1. WFe3Si2(212) surface (space group P4/mmm): ML-DFT (r2SCAN) surface energy 2.6 J/m²
2. Ti2PdZn3(221) surface (space group Cmmm): an ML model of the study of adsorption in HSE06+D4 (starting from r2SCAN's structures) adsorption energy E_ads of CO calculated using HSE06 with the D4 dispersion correction -2.5 eV
3. Si0.6Mg0.17Y0.15Ti0.08O1.75 glass: ML-DFT (r2SCAN) (remark: a learned potential made the glass) formation energy per atom (ΔE_f) -3.1 eV per atom
4. AgTaO3 (space group R-3c), V on Ta's site: ML-hybrid DFT (HSE06) (remark: further charges may be stable) charge-state transition level (0/−) referenced to the VBM 1.5 eV
5. As2Te2Se (space group R-3m): ML-DFT (r2SCAN) r2SCAN high-frequency relative permittivity 31
6. PrNb3O8 (space group Pmma): ML-DFT (r2SCAN) rigidity modulus 75 GPa
7. ScCu2Ga deposited on CdSe(000-1): ML-r2SCAN with HSE06 band edges (remark: this method failed a lab check) Schottky barrier to the conduction band -0.1 eV
8. Ca4ZnO5 (space group R-3m): ML-DFT (r2SCAN) E_form -2.9 eV per atom